Calculated results with some random noise added

[approximate HSE06] bixbyite In2O3, first-neighbour pair formed by C at a site normally held by O and one Ge atom in place of a host In atom (remark: the host may rearrange around C_O–Ge_In(+5); C_O–Ge_In(+5) may not be converged; the host may rearrange around C_O(+4)): binding energy (positive if they attract) (C_O(+4) + Ge_In(+1) → C_O–Ge_In(+5)) = -0.47 eV
[approximate HSE06] silicon, complex of a vacancy on the Si sublattice and an empty Si lattice site at nearest-neighbour separation: reaction energy gain for v_Si(-1) + v_Si(0) → v_Si–v_Si(-1) = 1.93 eV
[approximate HSE06] HfZrO4 (space group Pc), first-neighbour pair formed by Y occupying one Zr site and the O monovacancy, an ordered alloy: binding energy, neutral complex from neutral partners = 3.7 eV
[approximate HSE06] monoclinic ZrO2, titanium substituting for zirconium beside a magnesium atom occupying a zirconium site (remark: the host may rearrange around Mg_Zr–Ti_Zr(+1); the host may rearrange around Mg_Zr(+1)): binding energy of the complex formed via Mg_Zr(+1) + Ti_Zr(0) → Mg_Zr–Ti_Zr(+1) = -0.34 eV
[approximate HSE06] wurtzite AlN, Sc occupying one Al site and Ca at a site normally held by Al side by side: binding energy (positive if they attract) (Fermi level at the valence band's top) = 0.22 eV
[approximate HSE06] 4H-SiC, nearest-neighbor pair of Ga substituting for Si and F at a C site: binding energy (Fermi level at the conduction band's bottom) = 0.56 eV
[approximate HSE06] hexagonal La2O3 (space group P-3m1), Ge_La-O_i pair (remark: the host may rearrange around O_i(+2)): binding energy (positive if they attract) (Ge_La(+1) + O_i(+2) → Ge_La–O_i(+3)) = 0.18 eV
[approximate HSE06] wurtzite GaN (space group P63mc), As at a site normally held by N in the first coordination shell of P at a site normally held by N: binding energy (positive if they attract) (As_N(+1) + P_N(0) → As_N–P_N(+1)) = 0.67 eV
[approximate HSE06] InGaZnO4 (space group P2/m), Hf on In's site next to interstitial F, an ordered alloy (remark: the host may rearrange around Hf_In–F_i(+1); Hf_In–F_i can rearrange into a lower defect; F_i can rearrange into a lower defect): binding energy associated with Hf_In(+1) + F_i(0) → Hf_In–F_i(+1) = 0.08 eV
[approximate HSE06] m-HfO2, Zr on the Hf site beside S substituting for O (remark: S_O–Zr_Hf(+6) has rearranged away from the named sites; S_O–Zr_Hf(+6) may not be converged; the host may rearrange around S_O(+6); S_O(+6) may not be converged): energy gain upon S_O(+6) + Zr_Hf(0) → S_O–Zr_Hf(+6) = 0.01 eV
[approximate HSE06] rhombohedral perovskite LaAlO3, single La vacancy paired with Si substituting for Al at nearest-neighbour distance: complex binding energy for total charge -2 = 0.3 eV
[approximate HSE06] β-Ga2O3, Zr on the Ga site beside substitutional Si on the Ga sublattice: neutral binding energy = -0.08 eV
[approximate HSE06] h-BN, first-neighbour pair formed by a single Mg atom replacing B and a vacancy left by a missing N atom: Fermi-level-dependent binding energy at the valence band's top = 2.69 eV
[approximate HSE06] zinc-blende GaAs, first-neighbour pair formed by As substituting for Ga and O at a site normally held by As: binding energy of the +1 complex = 1.61 eV
[approximate HSE06] bulk 2H-MoS2, first-neighbour pair formed by the F-on-S substitution and one O atom in place of a host S atom: fixed-charge binding energy for F_S(-1) + O_S(0) → F_S–O_S(-1) = 0.27 eV
[approximate HSE06] wurtzite ZnO, 1NN complex of a single S atom replacing O with an interstitial Zn atom: pair binding energy for a Fermi level at mid-gap = -0.01 eV
[approximate HSE06] theta-Al2O3, vacancy of Al next to a vacancy of O: binding energy (positive if they attract) (v_Al(-1) + v_O(+2) → v_Al–v_O(+1)) = 2.69 eV
[approximate HSE06] diamond-cubic Ge (space group Fd-3m), interstitial F next to interstitial F: binding energy (attraction positive) for F_i(-1) + F_i(+1) → F_i–F_i(0) = 0.61 eV
[approximate HSE06] tetragonal GeO2, nearest-neighbour pair of the Ga_Ge substitutional defect and the F-on-O substitution: binding energy at E_F = the conduction band's bottom = 0.79 eV
[approximate HSE06] beta-Si3N4, nearest-neighbour pair of one Mg atom in place of a host Si atom and the N vacancy: binding energy of the complex formed via Mg_Si(-2) + v_N(-1) → Mg_Si–v_N(-3) = -0.02 eV
[approximate HSE06] rock-salt MgO, Li-on-Mg substitution with a single F atom replacing O as its nearest neighbour: defect-pair binding energy for F_O(+1) + Li_Mg(-1) → F_O–Li_Mg(0) = 0.93 eV
[approximate HSE06] α-quartz SiO2, C atom occupying a Si site next to F substituting for O (remark: the host may rearrange around F_O(0)): binding energy, neutral complex from neutral partners = 2.52 eV
[approximate HSE06] fluorite CaF2, vacancy on the Ca sublattice adjacent to the H interstitial (remark: v_Ca–H_i(-3) may not be converged): stabilization energy of the pair in v_Ca(-2) + H_i(-1) → v_Ca–H_i(-3) = -0.67 eV